{"formula": "KxAg1−xNbO3 (x = 0.5)/LaScO3 heterojunction, coherently strained to (001)-oriented LaYO3", "xc": "an ML model of a dielectric-dependent hybrid + spin-orbit coupling", "remark": "this method failed a lab check", "band offset VBM(K0.5Ag0.5NbO3) − VBM(LaScO3) [eV]": 0.54}
{"formula": "β-(AlxIn1−x)2O3 (x = 0.75)/β-AlInxGa1−xO3 (x = 0.25) heterojunction, coherently strained to (001)-oriented β-Al0.5Ga1.5O3", "xc": "an ML model of a dielectric-dependent hybrid + spin-orbit coupling", "remark": "this method failed a lab check", "band offset VBM(β-Al1.5In0.5O3) − VBM(β-AlIn0.25Ga0.75O3) [eV]": -0.09}
{"formula": "SrxCa1−xSnO3 (x = 0.5)/PbHfO3 heterojunction, coherently strained to (001)-oriented Sr0.5Ca0.5SnO3", "xc": "an ML model of a dielectric-dependent hybrid + spin-orbit coupling", "remark": "this method failed a lab check", "band offset VBM(Sr0.5Ca0.5SnO3) − VBM(PbHfO3) [eV]": -1.52}
{"formula": "β-Al0.5In0.25Ga1.25O3/β-(AlxGa1−x)2O3 (x = 0.625) heterojunction, coherently strained to (001)-oriented β-Al1.5In0.5O3", "xc": "an ML model of a dielectric-dependent hybrid + spin-orbit coupling", "remark": "this method failed a lab check", "band offset VBM(β-Al0.5In0.25Ga1.25O3) − VBM(β-Al1.25Ga0.75O3) [eV]": 0.26}
{"formula": "CaZrO3/PbTiO3 heterojunction, coherently strained to (001)-oriented SrTiO3", "xc": "an ML model of a dielectric-dependent hybrid + spin-orbit coupling", "remark": "this method failed a lab check", "band offset VBM(CaZrO3) − VBM(PbTiO3) [eV]": -1.54}
{"formula": "β-(AlxIn1−x)2O3 (x = 0.75)/β-AlInxGa1−xO3 (x = 0.5) heterojunction, coherently strained to (010)-oriented β-Ga2O3", "xc": "an ML model of a dielectric-dependent hybrid + spin-orbit coupling", "remark": "this method failed a lab check", "band offset VBM(β-Al1.5In0.5O3) − VBM(β-AlIn0.5Ga0.5O3) [eV]": -0.18}
{"formula": "BaTiO3/NaSbO3 on KTa0.5Nb0.5O3(001)", "xc": "an ML model of a dielectric-dependent hybrid + spin-orbit coupling", "remark": "this method failed a lab check", "band offset VBM(BaTiO3) − VBM(NaSbO3) [eV]": 0.84}
{"formula": "β-AlxIn1−xGaO3 (x = 0.75)/β-(AlxGa1−x)2O3 (x = 0.25) heterojunction, coherently strained to (010)-oriented β-AlGaO3", "xc": "an ML model of a dielectric-dependent hybrid + spin-orbit coupling", "remark": "this method failed a lab check", "band offset VBM(β-Al0.75In0.25GaO3) − VBM(β-Al0.5Ga1.5O3) [eV]": -0.01}
{"formula": "SrSnO3/LaxY1−xScO3 (x = 0.5) heterojunction, coherently strained to (001)-oriented SrHf0.75Ti0.25O3", "xc": "an ML model of a dielectric-dependent hybrid + spin-orbit coupling", "remark": "this method failed a lab check", "band offset VBM(SrSnO3) − VBM(La0.5Y0.5ScO3) [eV]": -0.73}
{"formula": "KTaO3/AgNbO3 heterojunction, coherently strained to (001)-oriented GdScO3", "xc": "an ML model of a dielectric-dependent hybrid + spin-orbit coupling", "remark": "this method failed a lab check", "band offset VBM(KTaO3) − VBM(AgNbO3) [eV]": -0.90}
{"formula": "KTaO3/NaSbO3 heterojunction, coherently strained to (001)-oriented PbSn0.5Ti0.5O3", "xc": "an ML model of a dielectric-dependent hybrid + spin-orbit coupling", "remark": "this method failed a lab check", "band offset VBM(KTaO3) − VBM(NaSbO3) [eV]": 0.43}
{"formula": "LaAlxSc1−xO3 (x = 0.75)/AgTaxNb1−xO3 (x = 0.5) heterojunction, coherently strained to (001)-oriented KNbO3", "xc": "an ML model of a dielectric-dependent hybrid + spin-orbit coupling", "remark": "this method failed a lab check", "band offset VBM(LaAl0.75Sc0.25O3) − VBM(AgTa0.5Nb0.5O3) [eV]": -0.70}
{"formula": "β-AlGaO3/β-Al1.5In0.25Ga0.25O3 on β-Al0.75In0.5Ga0.75O3(−201)", "xc": "an ML model of a dielectric-dependent hybrid + spin-orbit coupling", "remark": "this method failed a lab check", "band offset VBM(β-AlGaO3) − VBM(β-Al1.5In0.25Ga0.25O3) [eV]": 0.08}
{"formula": "β-(InxGa1−x)2O3 (x = 0.125)/β-AlInxGa1−xO3 (x = 0.5) heterojunction, coherently strained to (−201)-oriented β-Sc2O3", "xc": "an ML model of a dielectric-dependent hybrid + spin-orbit coupling", "remark": "this method failed a lab check", "band offset VBM(β-In0.25Ga1.75O3) − VBM(β-AlIn0.5Ga0.5O3) [eV]": -0.07}
{"formula": "LaInO3/BiScO3 heterojunction, coherently strained to (001)-oriented BaSn0.5Ti0.5O3", "xc": "an ML model of a dielectric-dependent hybrid + spin-orbit coupling", "remark": "this method failed a lab check", "band offset VBM(LaInO3) − VBM(BiScO3) [eV]": -0.62}
{"formula": "LaGaO3/CaSnO3 on SrTiO3(001)", "xc": "an ML model of a dielectric-dependent hybrid + spin-orbit coupling", "remark": "this method failed a lab check", "band offset VBM(LaGaO3) − VBM(CaSnO3) [eV]": 0.70}
{"formula": "LaxBi1−xLuO3 (x = 0.5)/SrTiO3 heterojunction, coherently strained to (001)-oriented SrTiO3", "xc": "an ML model of a dielectric-dependent hybrid + spin-orbit coupling", "remark": "this method failed a lab check", "band offset VBM(La0.5Bi0.5LuO3) − VBM(SrTiO3) [eV]": 0.89}
{"formula": "KTaxNb1−xO3 (x = 0.5)/SrSnO3 heterojunction, coherently strained to (001)-oriented SrTiO3", "xc": "an ML model of a dielectric-dependent hybrid + spin-orbit coupling", "remark": "this method failed a lab check", "band offset VBM(KTa0.5Nb0.5O3) − VBM(SrSnO3) [eV]": 0.52}
{"formula": "LaYO3/PbZrO3 heterojunction, coherently strained to (001)-oriented BiIn0.5Y0.5O3", "xc": "an ML model of a dielectric-dependent hybrid + spin-orbit coupling", "remark": "this method failed a lab check", "band offset VBM(LaYO3) − VBM(PbZrO3) [eV]": -0.76}
{"formula": "PbSnO3/CaSnO3 heterojunction, coherently strained to (001)-oriented SrTiO3", "xc": "an ML model of a dielectric-dependent hybrid + spin-orbit coupling", "remark": "this method failed a lab check", "band offset VBM(PbSnO3) − VBM(CaSnO3) [eV]": 1.32}
{"formula": "La0.5Bi0.5Al0.75Sc0.25O3/LaScxLu1−xO3 (x = 0.5) heterojunction, coherently strained to (001)-oriented SrTiO3", "xc": "an ML model of a dielectric-dependent hybrid + spin-orbit coupling", "remark": "this method failed a lab check", "band offset VBM(La0.5Bi0.5Al0.75Sc0.25O3) − VBM(LaSc0.5Lu0.5O3) [eV]": -0.13}
{"formula": "SrHfxSn1−xO3 (x = 0.25)/BaxPb1−xTiO3 (x = 0.5) heterojunction, coherently strained to (001)-oriented NdScO3", "xc": "an ML model of a dielectric-dependent hybrid + spin-orbit coupling", "remark": "this method failed a lab check", "band offset VBM(SrHf0.25Sn0.75O3) − VBM(Ba0.5Pb0.5TiO3) [eV]": -1.50}
{"formula": "β-Al0.75In0.5Ga0.75O3/β-(AlxGa1−x)2O3 (x = 0.25) heterojunction, coherently strained to (010)-oriented β-Al0.5In0.25Ga1.25O3", "xc": "an ML model of a dielectric-dependent hybrid + spin-orbit coupling", "remark": "this method failed a lab check", "band offset VBM(β-Al0.75In0.5Ga0.75O3) − VBM(β-Al0.5Ga1.5O3) [eV]": -0.04}
{"formula": "LaAlxY1−xO3 (x = 0.5)/AgNbO3 heterojunction, coherently strained to (001)-oriented CaHfO3", "xc": "an ML model of a dielectric-dependent hybrid + spin-orbit coupling", "remark": "this method failed a lab check", "band offset VBM(LaAl0.5Y0.5O3) − VBM(AgNbO3) [eV]": -0.95}
{"formula": "BaxPb1−xSnO3 (x = 0.5)/KNbO3 heterojunction, coherently strained to (001)-oriented PbTiO3", "xc": "an ML model of a dielectric-dependent hybrid + spin-orbit coupling", "remark": "this method failed a lab check", "band offset VBM(Ba0.5Pb0.5SnO3) − VBM(KNbO3) [eV]": 0.21}
{"formula": "LaGaxIn1−xO3 (x = 0.25)/LaGaO3 heterojunction, coherently strained to (001)-oriented NaTa0.5Sb0.5O3", "xc": "an ML model of a dielectric-dependent hybrid + spin-orbit coupling", "remark": "this method failed a lab check", "band offset VBM(LaGa0.25In0.75O3) − VBM(LaGaO3) [eV]": 0.43}
{"formula": "β-Ga2O3/β-(AlxGa1−x)2O3 (x = 0.125) heterojunction, coherently strained to (001)-oriented β-Al1.25Ga0.75O3", "xc": "an ML model of a dielectric-dependent hybrid + spin-orbit coupling", "remark": "this method failed a lab check", "band offset VBM(β-Ga2O3) − VBM(β-Al0.25Ga1.75O3) [eV]": 0.00}
{"formula": "BaHfxGe1−xO3 (x = 0.5)/BaSnxTi1−xO3 (x = 0.5) heterojunction, coherently strained to (001)-oriented Ca0.5Pb0.5Sn0.5Ti0.5O3", "xc": "an ML model of a dielectric-dependent hybrid + spin-orbit coupling", "remark": "this method failed a lab check", "band offset VBM(BaHf0.5Ge0.5O3) − VBM(BaSn0.5Ti0.5O3) [eV]": -0.05}
{"formula": "BiScO3/SrSnxTi1−xO3 (x = 0.75) heterojunction, coherently strained to (001)-oriented NaTa0.5Nb0.5O3", "xc": "an ML model of a dielectric-dependent hybrid + spin-orbit coupling", "remark": "this method failed a lab check", "band offset VBM(BiScO3) − VBM(SrSn0.75Ti0.25O3) [eV]": 1.45}
{"formula": "NaTaO3/PbSnxTi1−xO3 (x = 0.25) heterojunction, coherently strained to (001)-oriented BiSc0.75In0.25O3", "xc": "an ML model of a dielectric-dependent hybrid + spin-orbit coupling", "remark": "this method failed a lab check", "band offset VBM(NaTaO3) − VBM(PbSn0.25Ti0.75O3) [eV]": -0.93}
{"formula": "β-AlInxGa1−xO3 (x = 0.25)/β-(AlxGa1−x)2O3 (x = 0.75) heterojunction, coherently strained to (010)-oriented β-Al0.5In0.5GaO3", "xc": "an ML model of a dielectric-dependent hybrid + spin-orbit coupling", "remark": "this method failed a lab check", "band offset VBM(β-AlIn0.25Ga0.75O3) − VBM(β-Al1.5Ga0.5O3) [eV]": 0.07}
{"formula": "LaSc0.75Y0.25O3/PbZr0.25Sn0.75O3 on Ba0.5Pb0.5TiO3(001)", "xc": "an ML model of a dielectric-dependent hybrid + spin-orbit coupling", "remark": "this method failed a lab check", "band offset VBM(LaSc0.75Y0.25O3) − VBM(PbZr0.25Sn0.75O3) [eV]": -0.51}